Fm-3m ZrC(100) on F-43m TiCoSb(110), fit 2 was studied in ML-r2SCAN+rVV10 (remark: this method failed a lab check), where its separation work equals 2.1 J m-2.
Within ML-r2SCAN, quasi-harmonic to first order, La9In3Sb4As6 (space group Pmmn) is found to have a mean linear thermal expansion coefficient at room temperature from r2SCAN of 11 10⁻⁶/K.
Cu5Au2Ir (space group I4/mmm) was studied in ML-r²SCAN, where its formation energy equals 0.0 eV/atom.
an a-Zr0.9Zn0.1O1.9 gate dielectric on 4H-SiC was studied in ML-r2SCAN with hybrid band edges (remark: a learned potential made the glass; this method failed a lab check), where its conduction-band offset ΔEc (Zr0.9Zn0.1O1.9 minus 4H-SiC) equals 0.3 eV.
The (100) surface plane of barium cadmium gallium oxide (Ba2CdGa2O6) (space group C2/m) (from the bulk band edges) was studied in ML-HSE, where its E_vac − E_VBM equals 5.5 eV.
Within ML-r2SCAN+rVV10, the (14-50) surface plane of gadolinium iron oxide (Gd3FeO6) (space group R-3) is found to have an E_surf of 1.3 J m-2.
Within ML-r2SCAN+rVV10, amorphous Ti0.37Ge0.56As0.07 (remark: a learned potential made the glass) is found to have an E of 97 GPa.
Hf2SiGe5S8O8 (space group Imm2) was studied in ML-r²SCAN, where its average linear thermal expansion coefficient at room temperature equals 5 10⁻⁶/K.
Within ML-r2SCAN with HSE06 band edges, the CdZnTe2(110)–TaRu interface (remark: this method failed a lab check) is found to have a φBn of 0.4 eV.
V11Ga2SiC4(010) (space group P-1) was studied in ML-RPBE, where its DFT-RPBE OH adsorption energy equals -1.6 eV.
alpha-CdIn2Se4 (calculated at 300 K) was studied in ML-r2SCAN+rVV10, where its isotope-pure lattice thermal conductivity (LTC) equals 4 W/m-K.
amorphous Sn0.14Ge0.16P0.25Se0.45 was studied in ML-r2SCAN+rVV10 (remark: a learned potential made the glass), where its gravimetric density equals 4.5 g/cc.
KCu2NbS4 (space group Ama2) was studied in ML-r²SCAN, where its electron effective mass equals 2.7 m0.
the gallium antimonide (110)–Zr2Ga interface was studied in ML-r2SCAN with HSE06 band edges (remark: this method failed a lab check), where its φBn equals 0.3 eV.
Within ML-r2SCAN+rVV10 with HSE06 band edges, Ru(0001) on BaWO4(101) (scheelite structure) is found to have a φBn of 2.2 eV.
Interstitial Cl in CdZnTe2 (space group Cm) (in the growth that favours it most) was studied in ML-r2SCAN+rVV10 with HSE06 band edges (remark: further charges may be stable), where its formation energy with the Fermi level at midgap equals 1.7 eV.
Se_P in strontium copper cadmium phosphide (Sr3Cu2Cd2P4) (space group P-3m1) (at the allowed chemical potentials that minimize its formation energy) was studied in ML-r2SCAN with HSE06 band edges (remark: further charges may be stable), where its formation energy with the Fermi level at midgap equals 1.5 eV.
Rb6Sr3U2Ga6Te20 (space group Cccm) was studied in ML-r²SCAN, where its direction-averaged phonon thermal conductivity of the isotopically pure crystal at room temperature from the Boltzmann transport equation with r2SCAN equals 0.5 W/m-K.
AuClF2(101) (space group Pnna) (from the bulk band edges) was studied in ML-r²SCAN, where its E_vac − E_VBM equals 8.4 eV.
amorphous In0.2Ge0.23Se0.57 was studied in ML-r2SCAN with HSE06's shift (remark: a learned potential made the glass; this method failed a lab check), where its predicted optical band gap (Tauc) equals 1.1 eV.
The (01-1) surface plane of zirconium titanium germanide (Zr2TiGe5) (space group P-1) was studied in ML-GGA-PBEsol, where its E_surf equals 1.4 J m-2.
Within ML-r2SCAN+rVV10 with HSE06 band edges, the ThGe(100) [Fm-3m]/RuIn3(101) [P42/mnm] interface (remark: this method failed a lab check) is found to have a φBn of 0.2 eV.
Within ML-r2SCAN+rVV10, C4H6O7Ba (space group P21) is found to have a mh* of 8 m0.
francium sodium chromium bromide (Fr2NaCrBr6) (space group Fm-3m) was studied in ML-r2SCAN+rVV10, where its electron effective mass equals 1.9 m0.
Within ML-r2SCAN+D3, amorphous Ge0.2Si0.1Sb0.16Se0.33S0.21 (remark: a learned potential made the glass) is found to have a predicted band gap excluding tail states of 1.6 eV.
Cmcm CaTi2O4(001) on P21/c Pb2O3(10-1) was studied in ML-r2SCAN+rVV10 (remark: this method failed a lab check), where its separation work equals 3.1 J m-2.
intermetallic Rh2ScGa (space group P4/mmm) was studied in ML-r²SCAN, where its shear modulus of elasticity equals 77 GPa.
Vac_V in zinc vanadium oxide (ZnV2O6) (space group Pbcn) was studied in ML-HSE (remark: further charges may be stable), where its (0/+) defect level above the top of the valence band equals 0.8 eV.
Magnesium hopping between interstitial positions in magnesium calcium sulfide (Mg2CaS3) (space group Fdd2) (ion charge: 2, path: the easiest) was studied in ML-HSE06 on a learned potential's paths, where its migration energy ΔEm equals 0.8 eV.
Within ML-HSE06 + SOC, the In0.375Al0.625As0.375Sb0.625–Ga0.9375Al0.0625Sb heterointerface, pseudomorphic on GaSb(001) (remark: this method failed a lab check) is found to have a valence band discontinuity ΔEv (positive if higher in In0.375Al0.625As0.375Sb0.625) of -0.4 eV.
Within ML-HSE06 on a learned potential's paths, gallium hopping between interstitial positions in Al3InGa4Si8As8 (space group Pc) (ion charge: 2, path: the easiest) is found to have a migration energy ΔEm of 0.6 eV.
a-SiO2 with a V3Hf overlayer was studied in ML-r²SCAN (remark: a learned potential made the glass), where its unrelaxed work of separation equals 2.8 J m-2.